Estimates for ideal, clean interfaces

## cubic HfO2(110) covered by fluorite-type PtIn2(110)
surrogate r2SCAN+rVV10 results
remark: this method failed a lab check: work of separation
work of separation per unit area: 0.93 J m⁻²

## monoclinic Nb2Se(001) covered by η′-Cu6Sn5(001)
surrogate r2SCAN+rVV10 results
work of separation per unit area: 1.23 J m⁻²

## cubic MgSe2(100) covered by hexagonal WC(10-10)
surrogate r2SCAN+rVV10 results
remark: this method failed a lab check: work of separation
work of separation per unit area: 1.1 J m⁻²

## trigonal Sb2Te(0001) covered by bcc Cr(111)
surrogate r2SCAN+rVV10 results
work of separation per unit area: 2.44 J m⁻²

## P63/mmc CrSb(0001) on Fm-3m Cu(100)
surrogate r2SCAN+rVV10 results
work of separation per unit area: 2.13 J m⁻²

## I41md NbP(101) on Fm-3m SrF2(110)
surrogate r2SCAN+rVV10 results
remark: this method failed a lab check: work of separation
work of separation per unit area: 0.56 J m⁻²

## tetragonal AgTaF6(001) covered by cubic SnTe(100)
surrogate r2SCAN+rVV10 results
work of separation per unit area: 0.53 J m⁻²

## hexagonal ZnS(10-10) [4H polytype] covered by rhombohedral RbHoSe2(0001)
surrogate r2SCAN+rVV10 results
work of separation per unit area: 0.22 J m⁻²

## orthorhombic antiperovskite Sr3SiO(010) covered by cubic HfN(100)
surrogate r2SCAN+rVV10 results
remark: this method failed a lab check: work of separation
work of separation per unit area: 1.24 J m⁻²

## tetragonal Zr5Te4(110) covered by cubic ScPt(110)
surrogate r2SCAN+rVV10 results
work of separation per unit area: 1.4 J m⁻²

## orthorhombic Ti3B4(001) covered by monoclinic CuAl(10-1)
surrogate r2SCAN+rVV10 results
work of separation per unit area: 3.08 J m⁻²

## P63/mmc SrCuAs(11-20) on P-3m1 MgI2(0001)
surrogate r2SCAN+rVV10 results
work of separation per unit area: 0.29 J m⁻²